Surrogate-model predictions

- w-AlN, barium substituting for aluminum next to gallium at an aluminum site: ML-HSE06 energy gain upon Ba_Al(0) + Ga_Al(0) → Ba_Al–Ga_Al(0) 0.11 eV
- C54 TiSi2, Sr_Ti–V_Ti complex: ML-predicted r2SCAN long-range migration barrier 3.85 eV
- Hf0.5Zr0.5O2 in hafnia's polar orthorhombic form, with Hf and Zr in alternate (001) planes, one Mn atom in place of a host Hf atom immediately neighbouring the Ta-on-Hf substitution: ML-predicted HSE06 binding energy (positive if they attract) (Fermi level at mid-gap) 0.46 eV
- zinc-blende GaAs, B on Ga's site next to Ni on Ga's site: ML-predicted HSE06 binding energy for E_F pinned at the valence band's top -0.01 eV
- 4H-SiC, nearest-neighbor pair of Sn in place of one Si atom and substitutional Ga on the Si sublattice: estimated HSE06 binding energy for E_F pinned at mid-gap -0.06 eV
- diamond cubic Si, K interstitial beside a B_Si substitution: ML-estimated HSE06 stabilization energy of the pair in B_Si(-1) + K_i(+1) → B_Si–K_i(0) 0.35 eV
- monoclinic HfO2 [P21/c], Si at a site normally held by Hf with Be on the Hf sublattice as its nearest neighbour: ML-HSE06 (remark: shallow levels aren't counted) position of the -3/-4 level above the VBM 5.43 eV
- MgO [Fm-3m], nearest-neighbor pair of interstitial O and C at an O site: surrogate HSE06 binding energy (positive if they attract) (between neutral defects) 1.91 eV